Estimates, from a fitted model

# ML-estimated polycrystalline bulk modulus [GPa]; ML-estimated Debye temperature θ_D [kelvin]; ML-estimated T_m [K]
FeNi2S5Sb is 67 307 1076
Al2BaDy2O7 is 160 515 2055
Ca2InMnO6 is 160 511 1847
Rh2Se3 is 120 302 1376
SrReH9 is 26 317 671
LiScC2N4 is 62 452 1297
HfP3 is 120 403 1619
CdO4Sc2 (#227) is 170 486 2275